## KGaCr2O8 (space group P-3m1)
ML-HSE06 results
electronic permittivity: 3.14

## Na(110) on MgF2(101) (rutile structure)
ML-r2SCAN+rVV10 results
remark: this method failed a lab check
work of separation: 0.39 J/m²